Q: What does ML-HSE06 hybrid DFT give for K4CdV5O15Cl (P4)?
A: The estimated energy band gap is 3.74 eV.

Task: estimate the ML-HSE06 hybrid DFT result for LiCuS (Fddd).
Answer: estimated energy band gap 2.46 eV

Task: estimate the ML-DD-RSH-CAM result for Hf5Mg3ZrN10 (Pmmm).
Answer: estimated energy band gap 1.59 eV

Q: What does ML-HSE06 hybrid DFT give for Rb3TlAs2O8 (P-3m1)?
A: The estimated energy band gap is 3.34 eV.

Q: What does ML-HSE06 hybrid DFT give for Rb₂LiTaGa₄Te₁₀ (P1̄, #2)?
A: The estimated energy band gap is 1.16 eV.

Task: estimate the ML-HSE06 hybrid DFT result for Si₂Ge₃H₁₆C₄NO₁₁ (P1, #1).
Answer: estimated energy band gap 5.88 eV

Task: estimate the ML-HSE06 hybrid DFT result for Ra₂Cu₂O₅ (Amm2, #38).
Answer: estimated energy band gap 2.41 eV

Q: What does ML-HSE06 hybrid DFT give for HgSiO₄H₂ (I4̄2d, #122)?
A: The estimated energy band gap is 3.32 eV.

Task: estimate the ML-HSE06 hybrid DFT result for RbK₃Tl₄Br₈ (R3̄m, #166).
Answer: estimated energy band gap 4.06 eV

Task: estimate the ML-HSE06 hybrid DFT result for RbY₂InTe₄ (R3, #146).
Answer: estimated energy band gap 1.30 eV

Task: estimate the ML-HSE06 hybrid DFT result for Sc₆Te₃OS₂ (C2/m, #12).
Answer: estimated energy band gap 0.00 eV

Q: What does ML-HSE06 hybrid DFT give for DyMn2Te2 (P-3m1) (remark: 4f levels left out)?
A: The estimated energy band gap is 0.47 eV.

Q: What does ML-HSE06 hybrid DFT give for Ta₆MoPO₂₀ (P4/nmm, #129)?
A: The estimated energy band gap is 1.05 eV.

Task: estimate the ML-HSE06 hybrid DFT result for Sr₅Sc₂O₈ (Cmcm, #63).
Answer: estimated energy band gap 4.65 eV

Task: estimate the ML-HSE06 hybrid DFT result for RaSr₂F₆ (I4/mmm, #139).
Answer: estimated energy band gap 8.37 eV

Q: What does ML-HSE06 hybrid DFT give for Sr₅PbO₆ (C2/m, #12)?
A: The estimated energy band gap is 4.12 eV.

Q: What does ML-HSE06 hybrid DFT give for Tl₃ScV₂F₉ (Cc, #9)?
A: The estimated energy band gap is 1.81 eV.

Q: What does ML-DD-RSH-CAM with spin-orbit coupling give for Mg2CuAs2 (P21/m)?
A: The estimated energy band gap is 0.38 eV.

Q: What does ML-HSE06 hybrid DFT give for H₂₂C₄₃Cl₆O₆ (P1, #1)?
A: The estimated energy band gap is 1.69 eV.

Task: estimate the ML-HSE06 hybrid DFT result for Mg3TeO6 (R3).
Answer: estimated energy band gap 5.07 eV

Task: estimate the ML-HSE06 hybrid DFT result for RbScGeSe3 (P21/m).
Answer: estimated energy band gap 1.51 eV

Task: estimate the ML-HSE06 hybrid DFT result for C16H6O8Zn2 (C2/c).
Answer: estimated energy band gap 4.23 eV

Q: What does ML-HSE06 hybrid DFT give for KCuHfSe₃ (Cmcm, #63)?
A: The estimated energy band gap is 1.18 eV.

Q: What does ML-G0W0 with spin-orbit coupling give for Ga₆ZrO₁₀F₂ (C2/m, #12)?
A: The estimated energy band gap is 5.43 eV.